# Predictions of a model fitted to DFT for real and hypothetical materials (not first-principles results)

Calculations on NaCu2O3 (Cmmm) with ML-r²SCAN+U yield an estimated VBM–CBM gap of 0.21 eV.

Calculations on non-crystalline (SiO2)0.56(B2O3)0.173(ZrO2)0.25(P2O5)0.018 with ML-r²SCAN with HSE06's shift (remark: a learned potential made the glass; this method failed a lab check) yield an estimated Tauc optical gap of 5.97 eV.

Calculations on a neutral titanium vacancy defect in MgTiO3 (R-3) (Ti-rich) with ML-r²SCAN yield a defect formation enthalpy ΔH_f of 14.72 eV.

With ML-r²SCAN+rVV10, we obtain for HgZnSe2 (I-42d) (remark: without LO-TO splitting) a highest Γ-point phonon frequency of 216 cm⁻¹.

With ML-r²SCAN, we obtain for CsTlF2 (Cmm2) an E_f of -2.34 eV per atom.

Calculations on a neutral Li vacancy in Li8Pb3 (R-3m) (Li-rich) with ML-r²SCAN yield a defect formation enthalpy ΔH_f of 0.81 eV.

Calculations on bilayer CuSe2Te with ML-r²SCAN+rVV10 (remark: this method failed a lab check) yield a work of separation W_sep of 0.402 J m-2.

With ML-r²SCAN+rVV10 with HSE06 band edges, we obtain for a selenium vacancy defect in SrCa2Se3 (P-3m1) (remark: further charges may be stable) an E(0/+) - E_VBM of 2.44 eV.

With ML-r²SCAN+rVV10 with HSE06 band edges, we obtain for the GaSb(110)/RaF2(110) interface an E_v(film) - E_v(substrate) of 5.58 eV.

With ML-r²SCAN, we obtain for a-Ni56Mo31B13 (at.%) (remark: a learned potential made the glass; the modulus is about 15% above a fully relaxed glass's) a Young's modulus (Y) of 162 GPa.

Calculations on LaH2(110)/ZnSiAs2(110) with ML-r²SCAN+rVV10 (remark: this method failed a lab check) yield a W_sep of 1.75 J m-2.

Calculations on Ca3LaAs3 (21-31) (R3c) with ML-r²SCAN+rVV10 yield a surface energy γ of 1.04 J m-2.